Estimates from a network trained on simulations for known or invented materials (not calculations)

[ML-r2SCAN meta-GGA] CsRu2Sb2 (I4/mmm), (110) surface: E_surf = 0.63 J/m²